Within ML-r²SCAN, HfO2 with a Hf3Ta overlayer (remark: a learned potential made the glass) is found to have an unrelaxed work of separation of 3.91 J/m^2.
Within ML-r²SCAN, SiO2 with a BaY overlayer (remark: a learned potential made the glass) is found to have an unrelaxed work of separation of 2.87 J/m^2.
PtTl on amorphous ZrO2 was studied in ML-r²SCAN (remark: a learned potential made the glass), where its unrelaxed work of separation equals 0.34 J/m^2.
ZrO2 with a La3Ni overlayer, with 4.5 interfacial O atoms per nm² was studied in ML-r²SCAN (remark: a learned potential made the glass), where its unrelaxed work of separation equals 4.17 J/m^2.
Within ML-r²SCAN, HfO2 with a RuPt overlayer (remark: a learned potential made the glass) is found to have an unrelaxed work of separation of 1.76 J/m^2.
HfO2 with a Ca3Ir overlayer was studied in ML-r²SCAN (remark: a learned potential made the glass), where its unrelaxed work of separation equals 2.68 J/m^2.
ZrO2 with a BiGa overlayer was studied in ML-r²SCAN (remark: a learned potential made the glass), where its unrelaxed work of separation equals 0.52 J/m^2.
TaY on amorphous ZrO2 with 4.5 O/nm² between them was studied in ML-r²SCAN (remark: a learned potential made the glass), where its unrelaxed work of separation equals 4.16 J/m^2.
SiO2 with a Ru3Tc overlayer was studied in ML-r²SCAN (remark: a learned potential made the glass), where its unrelaxed work of separation equals 0.99 J/m^2.
Within ML-r²SCAN, ZrO2 with a largely disordered Mo3Be overlayer, with 7 interfacial O atoms per nm² (remark: a learned potential made the glass) is found to have an unrelaxed work of separation of 2.58 J/m^2.
HfO2 with a largely disordered Tl overlayer was studied in ML-r²SCAN (remark: a learned potential made the glass), where its unrelaxed work of separation equals 0.32 J/m^2.
Ir3La on amorphous SiO2 was studied in ML-r²SCAN (remark: a learned potential made the glass), where its unrelaxed work of separation equals 1.39 J/m^2.
Within ML-r²SCAN, Al2O3 with a GaLa overlayer (remark: a learned potential made the glass) is found to have an unrelaxed work of separation of 2.49 J/m^2.
HfO2 with a crystalline TaIrN2 overlayer was studied in ML-r²SCAN (remark: a learned potential made the glass), where its unrelaxed work of separation equals 1.73 J/m^2.
Ru3Al on amorphous Al2O3 with 4.5 O/nm² between them was studied in ML-r²SCAN (remark: a learned potential made the glass), where its unrelaxed work of separation equals 2.23 J/m^2.
Al2O3 with a W3Pb overlayer, with 7 interfacial O atoms per nm² was studied in ML-r²SCAN (remark: a learned potential made the glass), where its unrelaxed work of separation equals 1.56 J/m^2.
Within ML-r²SCAN, ZrO2 with a crystalline BeCr overlayer (remark: a learned potential made the glass) is found to have an unrelaxed work of separation of 3.14 J/m^2.
Ta3Al on amorphous HfSiO4 was studied in ML-r²SCAN (remark: a learned potential made the glass), where its unrelaxed work of separation equals 1.65 J/m^2.
crystalline NbTaC2 on amorphous ZrO2 was studied in ML-r²SCAN (remark: a learned potential made the glass), where its unrelaxed work of separation equals 1.93 J/m^2.
Al2O3 with a Lu3W overlayer was studied in ML-r²SCAN (remark: a learned potential made the glass), where its unrelaxed work of separation equals 3.81 J/m^2.
Within ML-r²SCAN, ZrO2 with a crystalline BeW overlayer, with 2 interfacial O atoms per nm² (remark: a learned potential made the glass) is found to have an unrelaxed work of separation of 3.26 J/m^2.
Within ML-r²SCAN, crystalline Pd3TiN4 on amorphous HfO2 (remark: a learned potential made the glass) is found to have an unrelaxed work of separation of 1.80 J/m^2.
NbRh on amorphous SiO2 was studied in ML-r²SCAN (remark: a learned potential made the glass), where its unrelaxed work of separation equals 1.48 J/m^2.
Within ML-r²SCAN, HfO2 with a Zr3Si overlayer, with 2 interfacial O atoms per nm² (remark: a learned potential made the glass) is found to have an unrelaxed work of separation of 3.64 J/m^2.
Within ML-r²SCAN, Al2O3 with a MnW overlayer (remark: a learned potential made the glass) is found to have an unrelaxed work of separation of 2.53 J/m^2.
Within ML-r²SCAN, Y3Au on amorphous Al2O3 (remark: a learned potential made the glass) is found to have an unrelaxed work of separation of 3.66 J/m^2.
Within ML-r²SCAN, Re3Ti on amorphous HfSiO4 (remark: a learned potential made the glass) is found to have an unrelaxed work of separation of 2.23 J/m^2.
SiO2 with a Zr3Ni overlayer was studied in ML-r²SCAN (remark: a learned potential made the glass), where its unrelaxed work of separation equals 2.88 J/m^2.
Within ML-r²SCAN, Al2O3 with a largely disordered W3Pt overlayer, with 2 interfacial O atoms per nm² (remark: a learned potential made the glass) is found to have an unrelaxed work of separation of 2.43 J/m^2.
Within ML-r²SCAN, AgMo on amorphous HfSiO4 with 2 O/nm² between them (remark: a learned potential made the glass) is found to have an unrelaxed work of separation of 0.99 J/m^2.
Within ML-r²SCAN, crystalline W3ZrN4 on amorphous ZrO2 (remark: a learned potential made the glass) is found to have an unrelaxed work of separation of 1.60 J/m^2.
Al2O3 with a La3Si overlayer, with 4.5 interfacial O atoms per nm² was studied in ML-r²SCAN (remark: a learned potential made the glass), where its unrelaxed work of separation equals 3.02 J/m^2.